ML estimates for real and hypothetical materials

ML-r2SCAN+rVV10 run on glassy (BaO)₀.₇₅(Bi₂O₃)₀.₂₅ (remark: a learned potential made the glass) finished: mass density ρm = 6.4 g/cm³
ML-r2SCAN meta-GGA run on YPtCu₂ (001) (Pmmn, orthorhombic) finished: work function φ = 3.9 eV
ML-r2SCAN with HSE06 band edges run on CdZn₃S₄ (P4̄3m, cubic), point defect Fe_Zn (remark: further charges may be stable) finished: acceptor ionization energy (0/-) = 2.9 eV
ML-DD-RSH-CAM run on Ca₃SnO (Pm3̄m, cubic), point defect Hᵢ (remark: further charges may be stable) finished: (+/0) CTL above the VBM = 0.2 eV
ML-r2SCAN+rVV10 with HSE06 band edges run on SrS₂ (001) deposited on InN (101̄0) finished: VBO (SrS₂ − InN) = 0.8 eV
ML-r2SCAN meta-GGA run on Pr₄Ti₃In₆Cu₂O₂₃ (P1̄, triclinic) finished: formation energy per atom = -2.6 eV per atom
ML-r2SCAN with HSE06 band edges run on TaGe2 on AlN(10-10) (remark: this method failed a lab check) finished: Schottky barrier Φn = 2.4 eV
ML-r2SCAN+D3 run on glassy As₄₄Se₁₃S₄₃ (at.%) (remark: a learned potential made the glass) finished: energy of formation = 0.0 eV per atom
ML-HSE06 hybrid DFT run on glassy (MgO)₀.₇₉₈(La₂O₃)₀.₁₅₆(SiO₂)₀.₀₄₆ (remark: a learned potential made the glass) finished: estimated E_gap (incl. tail states) = 4.7 eV
ML-r2SCAN meta-GGA run on Y₁₆Al₃Si₂₆ (C2/m, monoclinic) finished: shear modulus μ = 55 GPa
ML-r2SCAN meta-GGA run on glassy Al₂O₃–Y₂O₃ (70 mol% Al₂O₃, 30 mol% Y₂O₃) (remark: a learned potential made the glass) finished: static dielectric constant = 12
ML-r2SCAN meta-GGA run on CaCo₂C₂ (101̄0) (P3̄m1, trigonal) finished: work function φ = 2.5 eV
ML-r2SCAN with HSE06 band edges run on SrSe₃ (P4̄2₁m, tetragonal), point defect Hᵢ (remark: further charges may be stable) finished: acceptor ionization energy (0/-) = 1.1 eV
ML-r2SCAN+rVV10 run on Al3Sc(111) on MoB(112) (α-MoB structure) (remark: this method failed a lab check) finished: interfacial work of separation = 3.2 J/m2
ML-r2SCAN+rVV10 run on Sn₃As₄ (I4̄2m, tetragonal) finished: estimated electronic band gap = 0.3 eV
ML-r2SCAN meta-GGA run on glassy (Ta₂O₅)₀.₄₄₄(Bi₂O₃)₀.₁₆₉(PbO)₀.₂₁(TiO₂)₀.₁₇₇ (remark: a learned potential made the glass) finished: static dielectric constant = 23
ML-HSE06 hybrid DFT run on SrY₂Si₂O₇H₂ (Pmmn, orthorhombic), point defect Mg_Y (remark: further charges may be stable) finished: acceptor ionization energy (0/-) = 0.9 eV
ML-r2SCAN+rVV10 run on Y2H2BrCl3 (C2) (remark: without LO-TO splitting) finished: highest Γ-point phonon frequency = 1270 1/cm
ML-r2SCAN meta-GGA run on Mo7Ga (P4/mmm), (001) surface finished: surface energy per unit area = 2.3 J/m2
ML-r2SCAN+rVV10 run on HfTe₅ (Cmcm, orthorhombic), pair of Te_Hf and Hf_Te antisite defects, charge: 0 finished: E_f (close antisite pair) = 2.5 eV
ML-r2SCAN+rVV10 run on glassy Sb₃₂P₃₂Te₃₆ (at.%) (remark: a learned potential made the glass) finished: Young modulus = 26 GPa
ML-r2SCAN+rVV10 with HSE06 band edges run on K (110) bonded to orthorhombic perovskite-structured YAlO₃ (001) finished: Schottky barrier Φn = 2.5 eV
ML-r2SCAN+rVV10 run on Lu3Te4 (C2/m) finished: K0 = 47 GPa
ML-r2SCAN+rVV10 with HSE06 band edges run on Co (101̄0)/monolayer Bi₂Se₃ junction (remark: this method failed a lab check) finished: Schottky barrier Φn = -0.6 eV